Within ML-r2SCAN, a-AlSiOxNy (Al:Si = 65:35, O:N = 59:41) (remark: a learned potential made the glass) is found to have a static dielectric constant of 8.5.
Within ML-r²SCAN+rVV10, a (11-20)-oriented surface of Na2OsCdH6 (P-3m1, trigonal) is found to have a specific surface energy of 0.43 J/m^2.